Estimates, from a fitted model

# ML-estimated highest phonon frequency [THz]
K₂Pd₀.₈Co₀.₂C₂ is 56.0
N₂Na₂Pd is 25.6
ZnNd2Te4 is 5.56
Zr4Al2Au7 (R-3m) is 8.51
HgC2Bi2 is 27.7
CdSe₀.₄Te₀.₆ is 5.39
AlBr3O9 is 27.4
TaTl₀.₃Ag₀.₇Ge₃S₉ is 14.4